Surrogate-model predictions for materials that may not exist.

| Crystal | Functional | Remark | Electron barrier from the first layer into the second [eV] |
|---|---|---|---|
| β-Al1.25Ga0.75O3/β-Al1.5In0.5O3 heterojunction (substrate: β-Al0.25In0.25Ga1.5O3(001)) | an ML model of a dielectric-dependent hybrid+SOC | this method failed a lab check | -0.21 |
| Ca0.5Pb0.5Zr0.5Sn0.5O3/BiGa0.75In0.25O3 on KTaO3(001) | an ML model of a dielectric-dependent hybrid+SOC | this method failed a lab check | -1.12 |